{"formula": "SiO2/HfO2 (amorphous, oxide dipole layer with Pa/Sn = 75/25)", "xc": "ML-r2SCAN", "remark": "a learned potential made the glass; this method failed a lab check; the HfO2 is largely crystalline", "Vth shift [V]": -0.23}
{"formula": "MgCa2Ge2O7", "sg": "No. 15", "case": "Al_Ge defect", "xc": "ML-r2SCAN with HSE06 band edges", "remark": "further charges may be stable", "acceptor ionization energy (0/-) [eV]": 1.4}
{"formula": "Tl2OHBr", "sg": "No. 11", "xc": "ML-r2SCAN+rVV10", "E_form [eV/atom]": -0.9}
{"formula": "AgBSe2", "sg": "No. 122", "xc": "ML-r2SCAN", "static relative permittivity": 10}
{"formula": "Tl2Se2O7", "sg": "P1", "case": "(010) surface, from the bulk band edges", "xc": "ML-HSE06", "ionization potential (IP) [eV]": 7.6}
{"formula": "amorphous Cu55Sc45 oxide", "xc": "ML-HSE06", "remark": "a learned potential made the glass", "predicted gap with tail states [eV]": 4.1}
{"formula": "VAlO4", "sg": "No. 82", "case": "Sn_V defect, under the most favorable growth conditions for the defect", "xc": "ML-r2SCAN with HSE06 band edges", "remark": "further charges may be stable", "defect formation energy at mid-gap [eV]": 2.5}
{"formula": "Ag", "case": "dilute Hf solute", "xc": "ML-r2SCAN", "E_sol relative to the pure solute element [eV]": 0.5}
{"formula": "amorphous Si-Al-Sc-O (cation ratio Si:Al:Sc = 62:27:11)", "xc": "ML-HSE06", "remark": "a learned potential made the glass", "predicted gap with tail states [eV]": 5.7}
{"formula": "Fe2RuOs", "sg": "Fm-3m", "case": "(110) surface", "xc": "ML-RPBE", "RPBE-calculated hydrogen adsorption energy ΔE_H* [eV]": -0.6}
{"formula": "TaTiB", "sg": "No. 63", "xc": "ML-r2SCAN+rVV10", "bulk elastic modulus [GPa]": 207}
{"formula": "LaRh2 on β-Ga2O3(-201)", "xc": "ML-r2SCAN", "areal energy density of the interface [J m-2]": -1.7}